Properties predicted by machine learning for known or invented materials (not simulated directly)

With ML-DFT-r2SCAN, we obtain for In2SiGeO7 (P2_1/c, no. 14) a volume per atom of 11.3 Å³ per atom.

Calculations on RbSmGeSe4 (P212121) with ML-r2SCAN+rVV10 yield a volume per atom of 29.7 Å³ per atom.

Calculations on W2Cu6TaY2 (Imm2, no. 44) with ML-DFT-r2SCAN yield a volume per atom of 16.1 Å³ per atom.

With ML-DFT-r2SCAN, we obtain for Zn2Ni5Si (Pbam, no. 55) a volume per atom of 11.1 Å³ per atom.